Estimates, from a fitted model

# ML-estimated volume per atom [Å³]; ML-estimated Debye temperature [kelvin]; ML-estimated volume modulus [GPa]; ML-estimated modulus of elasticity [GPa]
Bi2Li: 26.6 130 37.8 31.4
MnP2Se4O8F12: 14.69 250 22.5 31.5
MnPH5C2N4O3: 11.04 340 28.6 33.4
Ca6CoC2N7: 14.90 430 79 91
Hf3TiSbAs3: 19.83 310 121 168
Be5As3H: 13.72 470 65 117
SH4C3O2Cl: 12.38 230 10.2 13.9
Eu3Cu4Si4: 18.76 290 76 113
V5H8O4: 7.38 610 102 159
NaCrSi0.23Ge1.77O6: 11.27 550 112 147
KZr2VF11: 14.98 320 39.5 57
NaH6W: 9.41 320 25.4 39.8
SrTb6TeI12: 38.5 130 21.4 27.4
NiFeON: 10.64 430 154 154
Co3H8O22: 10.78 320 17.9 32.2
Rb2AgAuCl6: 28.6 150 19.1 20.1
AgH2SeSO3: 13.52 210 23.6 24.0
DySi2Pt2: 16.89 250 169 125
AgAs4CeO12: 13.90 350 74 84
Li0.3Rb0.7BiF4: 15.93 240 40.2 50
NaCaH6N3: 10.57 420 25.8 43.6
Ge6Rh6Zr (P6/mmm): 15.07 380 182 228
Ag2Cl4Co: 22.1 160 29.2 20.9
HfSe2.85O0.15: 23.0 200 45.2 58